Compound; Space group; System; Method; Result
AgNa3Pu2S6; P63mc; -; ML-r²SCAN+rVV10; electron band mass 10.8 mₑ
Co3IrS4Sb4; R3; neutral V_{Sb} center, in the antimony-rich limit; ML-r²SCAN+rVV10; E_f 3.14 eV
PbSe(100)/Ga7Te10(01-12) stack; -; -; ML-r²SCAN+rVV10 with HSE06 band edges; E_v(film) - E_v(substrate) 0.18 eV
Cd3Se14SiTh15; C2/m; -; ML-r²SCAN+rVV10; predicted bandgap energy 0.00 eV